## Pb(ClO3)2·H2O (space group C2/c)
ML-r2SCAN results
remark: without LO-TO splitting
highest zone-center phonon: 3679 cm⁻¹

## Ca2CuO3 (space group Pmmn)
ML-PBEsol+U results
remark: without LO-TO splitting
highest zone-center phonon: 581 cm⁻¹

## KTc2Br5 (space group I4/mcm)
ML-r2SCAN+rVV10 results
remark: without LO-TO splitting
highest zone-center phonon: 265 cm⁻¹

## Ba3Mg8Mn12W6O48 (space group Amm2)
ML-r2SCAN+U results
remark: without LO-TO splitting
highest zone-center phonon: 875 cm⁻¹

## CdK4F6 (space group R-3c)
ML-r2SCAN results
remark: without LO-TO splitting
highest zone-center phonon: 371 cm⁻¹

## Ba3CrZr2O9 (space group C2/m)
ML-r2SCAN+U results
remark: without LO-TO splitting
highest zone-center phonon: 792 cm⁻¹

## Li6Te2S (space group I4/mmm)
ML-r2SCAN+rVV10 results
remark: without LO-TO splitting
highest zone-center phonon: 429 cm⁻¹

## CeLi2NaSb2 (space group P-3m1)
ML-r2SCAN+rVV10 results
remark: without LO-TO splitting
highest zone-center phonon: 346 cm⁻¹

## Pt3Co2V (space group Cmmm)
ML-r2SCAN results
remark: without LO-TO splitting
highest zone-center phonon: 252 cm⁻¹

## Rh3Ir2Hg2Cr3F30 (space group Imm2)
ML-r2SCAN+U results
remark: without LO-TO splitting
highest zone-center phonon: 684 cm⁻¹

## KCaCO3F (space group P-6m2)
ML-r2SCAN results
remark: without LO-TO splitting
highest zone-center phonon: 1465 cm⁻¹

## WFeCo2O6 (space group P-42m)
ML-r2SCAN+U results
remark: without LO-TO splitting
highest zone-center phonon: 811 cm⁻¹

## AcLaGd2H4Cl8 (space group I-4)
ML-r2SCAN+rVV10 results
remark: without LO-TO splitting
highest zone-center phonon: 1179 cm⁻¹

## Cr3C (space group Pnma)
ML-r2SCAN results
remark: without LO-TO splitting
highest zone-center phonon: 653 cm⁻¹

## CuMg14CdO16 (space group P-1)
ML-PBEsol+U results
remark: without LO-TO splitting
highest zone-center phonon: 610 cm⁻¹

## La2SbInO7 (space group Imma)
ML-r2SCAN results
remark: without LO-TO splitting
highest zone-center phonon: 721 cm⁻¹

## Ag2HgSiTe2S2 (space group C2)
ML-r2SCAN results
remark: without LO-TO splitting
highest zone-center phonon: 483 cm⁻¹

## HfAs3 (space group P21/m)
ML-r2SCAN+rVV10 results
remark: without LO-TO splitting
highest zone-center phonon: 260 cm⁻¹

## Mg2OSe (space group I-42d)
ML-r2SCAN results
remark: without LO-TO splitting
highest zone-center phonon: 517 cm⁻¹

## Sr4Al2Ga2GeO12 (space group P-1)
ML-r2SCAN results
remark: without LO-TO splitting
highest zone-center phonon: 861 cm⁻¹

## NaI (space group P63/mmc)
ML-r2SCAN results
remark: without LO-TO splitting
highest zone-center phonon: 161 cm⁻¹

## Be2Ag2F7 (space group C2/m)
ML-r2SCAN results
remark: without LO-TO splitting
highest zone-center phonon: 852 cm⁻¹

## AlMn3 (space group Pm-3n)
ML-r2SCAN results
remark: without LO-TO splitting
highest zone-center phonon: 330 cm⁻¹

## BiAg3MnF12 (space group P-1)
ML-r2SCAN results
remark: without LO-TO splitting
highest zone-center phonon: 548 cm⁻¹